Surrogate-model predictions

[ML-r2SCAN+rVV10] I-42d CuInSe2(110) on P213 OsSi(110): work of interfacial separation = 1.49 J/m²
[ML-r2SCAN+rVV10] SrTiN2(001) on top of ZnAs2(100): work of interfacial separation = 0.63 J/m²
[ML-r2SCAN+rVV10] Ti5Te4(100) on top of MgBr2(0001) (remark: this method failed a lab check: work of separation): work of interfacial separation = 0.14 J/m²
[ML-r2SCAN+rVV10] LaS(100) on top of YB4(110): work of interfacial separation = 2.14 J/m²
[ML-r2SCAN+rVV10] NbP(101) on top of Cr3Si(100): work of interfacial separation = 3.78 J/m²
[ML-r2SCAN+rVV10] TiB2(0001) on top of Ti(0001): work of interfacial separation = 8.88 J/m²
[ML-r2SCAN+rVV10] Cmcm YGe3(010) on Pmc21 AlInN2(110) [wurtzite (10-10)] (remark: this method failed a lab check: work of separation): work of interfacial separation = 2.14 J/m²
[ML-r2SCAN+rVV10] Li2ZrF6(10-10) on top of GaBO3(10-11): work of interfacial separation = 0.72 J/m²
[ML-r2SCAN+rVV10] polar orthorhombic ZrO2(110) on top of Sr2SnS4(010): work of interfacial separation = 1.25 J/m²
[ML-r2SCAN+rVV10] Pn-3m Ag2O(100) on P4/nmm BaZrN2(001): work of interfacial separation = 1.81 J/m²
[ML-r2SCAN+rVV10] Pm-3m LaSn3(100) on C2/m CoGe(100): work of interfacial separation = 2.04 J/m²
[ML-r2SCAN+rVV10] P6/mmm ScB2(0001) on Pm-3m HoMg(100): work of interfacial separation = 4.34 J/m²
[ML-r2SCAN+rVV10] Pd(100) on top of Al(111): work of interfacial separation = 4.75 J/m²
[ML-r2SCAN+rVV10] Ti3B4(001) on top of AlN(11-20) (remark: this method failed a lab check: work of separation): work of interfacial separation = 2.04 J/m²
[ML-r2SCAN+rVV10] Pt(111) on top of AgLaOS(102) (remark: this method failed a lab check: work of separation): work of interfacial separation = 1.7 J/m²
[ML-r2SCAN+rVV10] W2B(001) on top of orthorhombic perovskite BaTiO3(010) (remark: this method failed a lab check: work of separation): work of interfacial separation = 2.04 J/m²